According to ML-r²SCAN, YSi3N5 in P212121 (remark: without LO-TO splitting) has a maximum zone-center phonon frequency (no LO-TO splitting) of 1163 cm⁻¹.
At the ML-r²SCAN level, Zn2FeNiPPd5 in Cm (remark: without LO-TO splitting) shows a maximum zone-center phonon frequency (no LO-TO splitting) of 311 cm⁻¹.
At the ML-r2SCANh level, TiZn$_3$Tc$_2$O$_{12}$ (titanium zinc technetium oxide) in P-1, no. 2 (remark: without LO-TO splitting) shows a maximum zone-center phonon frequency (no LO-TO splitting) of 980 cm⁻¹.
At the ML-HSEsol level, AsCuGeS in Pca2$_1$, no. 29 (remark: without LO-TO splitting) shows a maximum zone-center phonon frequency (no LO-TO splitting) of 363 cm⁻¹.
According to ML-r2SCAN+rVV10, Cs2IrRuI2Br7 in P-6m2 (remark: without LO-TO splitting) has a maximum zone-center phonon frequency (no LO-TO splitting) of 242 cm⁻¹.
According to ML-HSE, CaMn$_3$O$_{14}$P$_4$ in P2$_1$/c, no. 14 (remark: without LO-TO splitting) has a maximum zone-center phonon frequency (no LO-TO splitting) of 1229 cm⁻¹.
According to ML-r2SCAN+rVV10, Br$_{24}$Li$_8$STe$_3$ in P1, no. 1 (remark: without LO-TO splitting) has a maximum zone-center phonon frequency (no LO-TO splitting) of 364 cm⁻¹.
According to ML-r²SCAN, BiFO$_3$Te in Pnna, no. 52 (remark: without LO-TO splitting) has a maximum zone-center phonon frequency (no LO-TO splitting) of 753 cm⁻¹.
At the ML-r²SCAN level, N$_2$SiSr in P4$_1$2$_1$2, no. 92 (remark: without LO-TO splitting) shows a maximum zone-center phonon frequency (no LO-TO splitting) of 1019 cm⁻¹.
At the ML-r²SCAN level, FGdO$_4$Se in C2/m, no. 12 (remark: without LO-TO splitting) shows a maximum zone-center phonon frequency (no LO-TO splitting) of 963 cm⁻¹.
According to ML-r2SCAN+rVV10, Bi$_4$Na$_4$OSe$_3$Te$_4$ in R-3m, no. 166 (remark: without LO-TO splitting) has a maximum zone-center phonon frequency (no LO-TO splitting) of 355 cm⁻¹.
According to ML-r²SCAN, the Th-Cu-Sn compound Th$_2$Cu$_2$Sn in Cmmm, no. 65 (remark: without LO-TO splitting) has a maximum zone-center phonon frequency (no LO-TO splitting) of 181 cm⁻¹.
At the ML-r²SCAN level, Al7GaCo16Ge16 in Pmm2 (remark: without LO-TO splitting) shows a maximum zone-center phonon frequency (no LO-TO splitting) of 389 cm⁻¹.
At the ML-r2SCAN+rVV10 level, SbAs7Se7SO4 in P1 (remark: without LO-TO splitting) shows a maximum zone-center phonon frequency (no LO-TO splitting) of 749 cm⁻¹.
At the ML-r²SCAN level, LaGaTeO6 in P-31c (remark: without LO-TO splitting) shows a maximum zone-center phonon frequency (no LO-TO splitting) of 733 cm⁻¹.
According to ML-r²SCAN, CuRh$_2$Ge$_2$ (copper rhodium germanide) in I4/mmm, no. 139 (remark: without LO-TO splitting) has a maximum zone-center phonon frequency (no LO-TO splitting) of 262 cm⁻¹.